Surrogate-model predictions

We ran surrogate r²SCAN+rVV10 on Pm-3m BaMoO3(111) on Fm-3m Pt(110) and found that its ideal work of separation (W_sep) is 4.16 J/m2. When rubidium calcium fluoride (100)/platinum dioxide (110) is calculated with surrogate r²SCAN+rVV10, the ideal work of separation (W_sep) is 1.47 J/m2. We ran surrogate r²SCAN+rVV10 on R-3m KDyS2(0001) on Pnma YF3(101) and found that its ideal work of separation (W_sep) is 0.44 J/m2. When Fm-3m Ir(111) on Fm-3m CaO(100) is calculated with surrogate r²SCAN+rVV10 (remark: this method failed a lab check: work of separation), the ideal work of separation (W_sep) is 1.16 J/m2. We ran surrogate r²SCAN+rVV10 on TmAu(110)/copper gallium diselenide (101) (remark: this method failed a lab check: work of separation) and found that its ideal work of separation (W_sep) is 1.76 J/m2. When platinum monogermanide (011)/Mo₃Ga(111) is calculated with surrogate r²SCAN+rVV10, the ideal work of separation (W_sep) is 3.78 J/m2. We ran surrogate r²SCAN+rVV10 on titanium disilicide (010) [Fddd]/copper aluminum disulfide (101) (remark: this method failed a lab check: work of separation) and found that its ideal work of separation (W_sep) is 1.33 J/m2. We ran surrogate r²SCAN+rVV10 on bcc tungsten(100)/indium germanate (110) (remark: this method failed a lab check: work of separation) and found that its ideal work of separation (W_sep) is 3.05 J/m2. When magnesium(101̄0)/barium orthotitanate (010) is calculated with surrogate r²SCAN+rVV10 (remark: this method failed a lab check: work of separation), the ideal work of separation (W_sep) is 0.72 J/m2. We ran surrogate r²SCAN+rVV10 on the gallium(010)/rock salt-structured hafnium carbide (110) interface (remark: this method has passed no lab check, and failed one on pairs that react) and found that its separation work is 3.1 J/m2. We ran surrogate r²SCAN+rVV10 on trinickel phosphide (110)/lanthanum monotelluride (100) and found that its ideal work of separation (W_sep) is 1.84 J/m2. We ran surrogate r²SCAN+rVV10 on tricalcium tungstate (001)/strontium pyroborate (100) and found that its ideal work of separation (W_sep) is 0.98 J/m2. We ran surrogate r²SCAN+rVV10 on chromium monoboride (111)/Zr₂Ni(211) and found that its ideal work of separation (W_sep) is 4.47 J/m2. When Nb₅Se₄(100)/Mo₃Ge(100) is calculated with surrogate r²SCAN+rVV10, the ideal work of separation (W_sep) is 1.67 J/m2. We ran surrogate r²SCAN+rVV10 on the titanium aluminide (101)/scheelite-structured calcium tungstate (001) interface (remark: this method failed a lab check: a work of adhesion's change between two substrates) and found that its separation work is 1.44 J/m2. When P6/mmm YbSi2(10-11) on Fm-3m Ir(111) is calculated with surrogate r²SCAN+rVV10, the ideal work of separation (W_sep) is 3.77 J/m2. When hafnium(101̄1)/platinum monogermanide (011) is calculated with surrogate r²SCAN+rVV10, the ideal work of separation (W_sep) is 3.66 J/m2. When rhodium(111)/lanthanum indate (110) is calculated with surrogate r²SCAN+rVV10 (remark: this method failed a lab check: work of separation), the ideal work of separation (W_sep) is 1.52 J/m2. We ran surrogate r²SCAN+rVV10 on I41/amd YSi2(103) on Cmcm NiB(111) and found that its ideal work of separation (W_sep) is 2.18 J/m2. We ran surrogate r²SCAN+rVV10 on Pm-3m PrCd(100) on P2/c Lu2WO6(100) (remark: this method failed a lab check: work of separation) and found that its ideal work of separation (W_sep) is 2.14 J/m2. We ran surrogate r²SCAN+rVV10 on TaRu(101)/PtIn₂(111) and found that its ideal work of separation (W_sep) is 2.58 J/m2. When BaMg₂Sb₂(0001)/uranyl fluoride (0001) is calculated with surrogate r²SCAN+rVV10, the ideal work of separation (W_sep) is 0.65 J/m2. We ran surrogate r²SCAN+rVV10 on iridium(110)/Pd₃B(001) and found that its ideal work of separation (W_sep) is 4.1 J/m2. We ran surrogate r²SCAN+rVV10 on Cmce Bi2TeO6(010) on C2/c BiO2(100) and found that its ideal work of separation (W_sep) is 0.98 J/m2. We ran surrogate r²SCAN+rVV10 on Fm-3m La(111) on P63/mmc MoTe2(0001) (remark: this method failed a lab check: work of separation) and found that its ideal work of separation (W_sep) is 1.43 J/m2. We ran surrogate r²SCAN+rVV10 on the osmium(0001)/orthorhombic perovskite-structured sodium tantalate (120) interface (remark: this method failed a lab check: a work of adhesion's change between two substrates) and found that its separation work is 1.1 J/m2. When barium magnesium fluoride (010)/rubidium bromide (100) is calculated with surrogate r²SCAN+rVV10, the ideal work of separation (W_sep) is 0.33 J/m2. When tin(101)/tantalum monoboride (111) is calculated with surrogate r²SCAN+rVV10, the ideal work of separation (W_sep) is 2.4 J/m2. When Cmcm ZrSi2(010) on Fm-3m Cu(111) is calculated with surrogate r²SCAN+rVV10, the ideal work of separation (W_sep) is 3.22 J/m2. We ran surrogate r²SCAN+rVV10 on TiIr₃(111)/LiTl(110) and found that its ideal work of separation (W_sep) is 2.87 J/m2. When Ti₈C₅(0001)/LaMg₃(111) is calculated with surrogate r²SCAN+rVV10, the ideal work of separation (W_sep) is 2.72 J/m2. When hexagonal cobalt(101̄0)/hexagonal molybdenum ditelluride (0001) is calculated with surrogate r²SCAN+rVV10 (remark: this method failed a lab check: work of separation), the ideal work of separation (W_sep) is 1.08 J/m2.